Surrogate-model predictions

With estimated r²SCAN+rVV10, we obtain for a film of CuPd(110) on Sc2O3(110) (remark: this method failed a lab check: a work of adhesion's change between two substrates) an interfacial work of separation of 1.21 J m-2.

With estimated r²SCAN+rVV10, we obtain for a film of orthorhombic Y4C5(100) on trigonal CaMg2N2(0001) (remark: this method failed a lab check: work of separation) an interfacial work of separation of 1.04 J m-2.

Calculations on a film of tetragonal Hf3Ge2(100) on cubic YZn(100) with estimated r²SCAN+rVV10 yield an interfacial work of separation of 3.21 J m-2.

With estimated r²SCAN+rVV10, we obtain for P-31c Ti3O(10-10) on Pm-3m LaPb3(100) an interfacial work of separation of 2.51 J m-2.

With estimated r²SCAN+rVV10, we obtain for a film of tetragonal MgF2(100) on trigonal SiO2(10-11) an interfacial work of separation of 1.66 J m-2.

Calculations on a film of trigonal Ta2N(11-2-1) on tetragonal Li2CN2(101) with estimated r²SCAN+rVV10 (remark: this method failed a lab check: work of separation) yield an interfacial work of separation of 0.84 J m-2.

Calculations on a film of hexagonal Be(0001) on tetragonal CuGaSe2(110) with estimated r²SCAN+rVV10 (remark: this method failed a lab check: work of separation) yield an interfacial work of separation of 0.9 J m-2.

Calculations on a film of hexagonal Zr3Al3C5(0001) on cubic ZnGa2O4(111) with estimated r²SCAN+rVV10 (remark: this method failed a lab check: work of separation) yield an interfacial work of separation of 2.62 J m-2.

With estimated r²SCAN+rVV10, we obtain for Cr(110) on MgF2(101) (rutile structure) (remark: this method failed a lab check: a work of adhesion's change between two substrates) an interfacial work of separation of 0.72 J m-2.

Calculations on a film of rhombohedral Ti5Al2C3(0001) on cubic TbHg(100) with estimated r²SCAN+rVV10 yield an interfacial work of separation of 3.17 J m-2.

With estimated r²SCAN+rVV10, we obtain for a film of trigonal Sc2C(0001) on SnSe(010) [Cmcm] (remark: this method failed a lab check: work of separation) an interfacial work of separation of 1.92 J m-2.

With estimated r²SCAN+rVV10, we obtain for Fm-3m ThO2(110) on R-3m Ba3As2O8(01-12) an interfacial work of separation of 1.3 J m-2.